Learned estimates of DFT results for known or invented materials (not simulated directly).

Crystal	Symmetry	Theory	Result
PdRh<sub>7</sub>Ca<sub>2</sub>P<sub>3</sub>	I-4m2	ML-r²SCAN	σ<sub>abs</sub>/V for a small spherical nanoparticle in water at λ = 700–1350 nm 4.49 μm²/μm³
CsSnBMo<sub>2</sub>O<sub>10</sub>	P-1	ML-r²SCAN with spin–orbit coupling	band gap E<sub>g</sub> including spin-orbit coupling (r2SCAN) 3.93 eV